Surrogate-model predictions

With estimated r2SCAN+rVV10, we obtain for rhombohedral PtCoO2 (0001)/orthorhombic Ag2BaSnS4 (100) (remark: this method failed a lab check: work of separation) a work of separation of 2.75 J/m².
With estimated r2SCAN+rVV10, we obtain for tetragonal BaSe3 (001)/rhombohedral LaAlO3 (01-12) a work of separation of 0.49 J/m².